# Neural-network predictions for real and hypothetical materials

ML-DFT-r2SCAN gives the (10-1) surface of Fe3Al3Ge2 (P-1) an electron work function of 4.30 eV.
ML-RPBE gives the (31-1) surface of monoclinic Th2Zr2O3 (C2/m, monoclinic) an adsorption energy of atomic carbon at the GGA-RPBE level of 0.90 eV.
ML-DFT-r2SCAN predicts that orthorhombic MnCr4SnSe6S2 (C222, orthorhombic) (remark: without LO-TO splitting) has an ω_max(Γ) of 319 cm⁻¹.
ML-r2SCAN+rVV10 predicts that the neutral hydrogen vacancy in monoclinic S2H10Pa2F10Te2 (C2/c, monoclinic) (H-rich) has a formation energy E_f of 0.40 eV.
ML-r2SCAN+rVV10 gives a Cu2HgGeS4(110) [I-42m]/CdTe(110) [F-43m] stack, coincidence cell 2 (remark: this method failed a lab check) a W_sep of 0.42 J m-2.
ML-DFT-r2SCAN predicts that the (001) surface of Cs18Ti4O17 (P-1) has an ionization potential of 2.02 eV.
ML-DFT-r2SCAN gives the (100) surface of cubic YZn2 (Fd-3m, cubic) an electron work function of 3.36 eV.
ML-DFT-r2SCAN predicts that orthorhombic K2TlF5 (Pnma, orthorhombic) has a conduction-band effective mass of 0.83 m0.
ML-HSE06 + SOC gives the GaAs1−xPx (x = 0.5625)/AlxGa1−xAs (x = 0.9375) heterojunction on In0.3125Ga0.6875As(001) (remark: this method failed a lab check) a valence band step from Al0.9375Ga0.0625As to GaAs0.4375P0.5625 of 0.43 eV.
ML-r2SCAN+U predicts that Sc4Ti2Si2Sb2O19 (Pn-3) has a conduction-band effective mass of 4.1 m0.
ML-r2SCAN with HSE06's shift gives amorphous In43Te21S36 (remark: a learned potential made the glass; this method failed a lab check) an estimated Tauc-plot optical bandgap of 1.01 eV.
ML-r2SCAN+U predicts that LaPrCr2O8 (I-4m2) has an effective mass of a hole (m*h) of 4.9 m0.
ML-r2SCAN with HSE06 band edges gives the MoRh3/CdSe(000-1) contact (remark: this method failed a lab check) a φBn of 0.26 eV.
ML-DFT-r2SCAN gives monoclinic CuInTiGeAs4 (Cm, monoclinic) a formation energy from the elements of -0.28 eV atom⁻¹.
ML-r2SCAN with HSE06's shift predicts that amorphous Hf0.77Lu0.23Ox (remark: a learned potential made the glass; this method failed a lab check) has an estimated Tauc-plot optical bandgap of 5.48 eV.
ML-DFT-r2SCAN gives Tl4OsO5 (I4/m) a conduction-band effective mass of 0.95 m0.
ML-r2SCAN with HSE06 band edges predicts that an aluminum interstitial in trigonal AlF3 (P-3c1, trigonal) (remark: further charges may be stable) has a (+/0) donor level above the valence band of 8.56 eV.
ML-DD-RSH-CAM gives copper on the zinc site in orthorhombic Rb2Mg3Zn10SnS16 (Pmn2_1, orthorhombic) (remark: further charges may be stable) a (+/0) donor level above the valence band of 0.71 eV.
an ML model of a dielectric-dependent hybrid + SOC gives the β-Al0.5In0.25Ga1.25O3/β-Al1.25In0.25Ga0.5O3 heterojunction on β-AlGaO3(−201) (remark: this method failed a lab check) a conduction band step from β-Al0.5In0.25Ga1.25O3 to β-Al1.25In0.25Ga0.5O3 of 0.52 eV.
ML-HSE06 + SOC predicts that the AlxGa1−xAs (x = 0.75)/AlxGa1−xAs (x = 0.25) heterojunction on In0.1875Al0.8125P(001) (remark: this method failed a lab check) has a valence band step from Al0.25Ga0.75As to Al0.75Ga0.25As of -0.30 eV.
ML-DFT-r2SCAN gives Ca0.71Zr0.2La0.09 glass (remark: a learned potential made the glass) a density (d) of 2.46 g/cm³.
ML-DFT-r2SCAN predicts that a Sc3Ti electrode on ZrO2 (remark: a learned potential made the glass; this method failed a lab check) has an effective work function of the metal on the dielectric of 3.60 eV.
ML-DFT-r2SCAN gives RbAgHfS3 (P21/m) (at 300 K) a lattice contribution to thermal conductivity in the isotopically pure limit of 1.27 W m⁻¹ K⁻¹.
ML-r2SCAN with HSE06 band edges gives nickel on the indium site in monoclinic InNbO4 (P2/c, monoclinic) (remark: further charges may be stable) a (0/-) acceptor level above the valence band of 1.70 eV.